| Formula | Symmetry | Case | Method | Remark | ΔHf (EF = E_VBM + Eg/2) [eV] |
|---|---|---|---|---|---|
| LiGaGe2N4 | I-4, tetragonal | N interstitial (N_i), at the chemical potential limit most favorable to the defect | ML-r2SCAN with HSE06 band edges | further charges may be stable | 5.1 |